Rough figures, taken from calculations and perturbed at random

approximate HSE gives F on O's site next to Nb on Hf's site in monoclinic HfO2 [P21/c] a transition level above valence band (+1/0) of 4.06 eV. approximate HSE predicts that an aluminum–silicon defect pair (Al_B–Si_B) in h-BN [P6₃/mmc] has a transition level above valence band (0/-1) of 3.29 eV. approximate HSE gives a tin–cobalt defect pair (Sn_Si–Coᵢ) in diamond cubic Si [Fd3̄m] (remark: at or just beyond a band edge in HSE06) a transition level above valence band (+1/0) of 0.89 eV. approximate HSE gives an oxygen–vacancy defect pair (O_S–V_S) in 2H-S₂W [P6₃/mmc] a transition level above valence band (0/-1) of 0.93 eV. approximate HSE gives Al on Si's site next to interstitial H in ZrSiO4 [I41/amd] a transition level above valence band (0/-2) of 5.19 eV. approximate HSE gives a magnesium–yttrium defect pair (Mg_Hf–Y_Hf) in hafnium zirconium oxide HfZrO₄ [Pc] (long-range-ordered alloy) (remark: the host may rearrange around Mg_Hf–Y_Hf(+1); Mg_Hf–Y_Hf can rearrange into a lower defect) a transition level above valence band (+1/0) of 1.04 eV. approximate HSE predicts that S on O's site next to a vacancy of Ga in β-Ga2O3 [C2/m] (remark: S_O–v_Ga(+5) may not be converged; S_O–v_Ga(+3) can rearrange into a lower defect; S_O–v_Ga can rearrange into a lower defect) has a transition level above valence band (+5/+3) of 1.73 eV. approximate HSE gives an oxygen–oxygen defect pair (Oᵢ–Oᵢ) in beta-N₄Si₃ (remark: O_i–O_i can rearrange into a lower defect) a transition level above valence band (-1/-2) of 2.39 eV.